- Ag1 Mn1 O3 (Cmmm): ML-r2SCAN+U best-axis ρλ 25 ×10⁻¹⁶ Ω m²
- Ru1 Ta6 (R3m): ML-r²SCAN best-axis ρλ 8 ×10⁻¹⁶ Ω m²
- BaRuRhSb2 (I-4m2): ML-r²SCAN best-axis ρλ 20 ×10⁻¹⁶ Ω m²
- Al1 Ba1 Mg11 (C2/m): ML-r²SCAN best-axis ρλ 16 ×10⁻¹⁶ Ω m²